Predictions of a model fitted to DFT for materials that may not exist (not first-principles results):

When PtCaF6 (C2/m, #12) is calculated with ML-r²SCAN+rVV10 (remark: without LO-TO splitting), the highest-frequency Γ mode without LO–TO splitting is 649 cm⁻¹.
When La2YScO6 (P21/c, #14) is calculated with ML-r²SCAN, the low-frequency dielectric constant is 31.4.